Estimated by a model fitted to DFT

Crystal & Functional & Remark & W_sep [J/m²] \\
\hline
P-3m1 Ag2F(10-10) on Pnma PdSi(011) & estimated r2SCAN+rVV10 & - & 2.06 \\
Mn2Au(001) [I4/mmm] grown on CaO(100) [Fm-3m] & estimated r2SCAN+rVV10 & this method failed a lab check: work of separation & 2.02 \\
Pt3Si(110) [C2/m] grown on KAs(001) [P212121] & estimated r2SCAN+rVV10 & this method failed a lab check: work of separation & 0.94 \\
LaB6(111) [Pm-3m] grown on TmTl(111) [Pm-3m] & estimated r2SCAN+rVV10 & - & 1.84 \\
TaMoN(001) [P4/nmm] grown on LaMg2(110) [Fd-3m] & estimated r2SCAN+rVV10 & - & 1.8 \\
NiSi2(111) [Fm-3m] grown on Ar(111) [Fm-3m] & estimated r2SCAN+rVV10 & this method failed a lab check: work of separation & 0.18 \\
I-4 Cu2ZnGeTe4(100) on Fm-3m MgO(100) & estimated r2SCAN+rVV10 & - & 0.21 \\
TaNi2(001) [I4/mmm] grown on GeO2(100) [P42/mnm] & estimated r2SCAN+rVV10 & this method failed a lab check: work of separation & 1.62 \\
Sb(0001) on HfO2(001) (tetragonal zirconia structure) & estimated r2SCAN+rVV10 & this method failed a lab check: a work of adhesion's change between two substrates & 0.33 \\
CuAlTe2(001) [I-42d] grown on RbNdO2(0001) [R-3m] & estimated r2SCAN+rVV10 & - & 0.48 \\
Hf5Si3(10-11) [P63/mcm] grown on La(0001) [P63/mmc] & estimated r2SCAN+rVV10 & - & 2.61 \\
TiGe2(010) [Fddd] grown on Cu3Al(021) [Pmmn] & estimated r2SCAN+rVV10 & - & 2.33 \\
Pt(110) [Fm-3m] grown on Ta2Se3(10-1) [P21/m] & estimated r2SCAN+rVV10 & - & 1.84 \\
MgTa2O6(100) [P42/mnm] grown on Ca4P2O(001) [I4/mmm] & estimated r2SCAN+rVV10 & - & 1.19 \\
Ni3Ge(110) [Pm-3m] grown on Zr9S2(101) [I41/amd] & estimated r2SCAN+rVV10 & - & 4.56 \\
TaIrTe4(001) [Pmn21] grown on HfSe2(0001) [P-3m1] & estimated r2SCAN+rVV10 & this method failed a lab check: work of separation & 0.28 \\